Rough figures, taken from calculations and perturbed at random

Crystal; Space group; Case; Functional; Remark; Result
m-HfO2; -; Si–S defect pair (Si(Hf)–S(O)); approximate DFT-HSE06; "S_O–Si_Hf(+4) has rearranged away from the named sites; a level of S_O–Si_Hf may be missing"; transition level (+4/0) above E_v 1.79 eV
cubic C; #227; Mg–Al defect pair (Mg(C)–Al(C)); approximate DFT-HSE06; -; complex binding energy (Fermi energy at mid-gap, energy cost of separating the pair) 3.53 eV
sinoite (Si2N2O); -; O-on-N antisite (O(N)); approximate DFT-HSE06; some electrons of O_N(-3) may be the host's own; transition level (-1/-3) above E_v 6.26 eV
monoclinic Ga2O3; -; N incorporated on the O sublattice (N(O)); approximate DFT-HSE06; -; acceptor level (0/-1) above E_v 2.32 eV